| Crystal | Space group | System | Functional | Remark | Result |
|---|---|---|---|---|---|
| MgAl2C2(10-11) covered by Y4C5(010) | - | - | ML-r2SCAN+rVV10 | this method failed a lab check | interfacial work of separation 1.8 J/m² |
| crystalline MoTa/alumina gate stack, with 2 O/nm² at the interface | - | - | ML-r2SCAN | a learned potential made the glass; this method failed a lab check | effective work function (EWF) 4.2 eV |
| Nd2Hf3O8Cl2 | Pbcn | - | ML-r2SCAN+rVV10 | - | enthalpy of formation -3.6 eV/atom |
| bilayer MnSb2Te4 | - | - | ML-r2SCAN+rVV10 | this method failed a lab check | work of adhesion 0.31 J/m² |
| 1L germanium monosulfide/titanium(0001) | - | - | ML-r2SCAN+rVV10 with HSE06 band edges | this method failed a lab check | electron Schottky barrier 1.4 eV |
| glassy Sb67Te5Se28 (at.%) | - | - | ML-r2SCAN+rVV10 | a learned potential made the glass | Young's modulus E 26 GPa |
| Ir2ZnAu | Fm-3m | (110) surface | ML-RPBE | - | RPBE adsorption energy of OH 0.4 eV |
| Rb2Ge2Se5 | P-43m | - | ML-HSE06 | - | predicted bandgap 2.7 eV |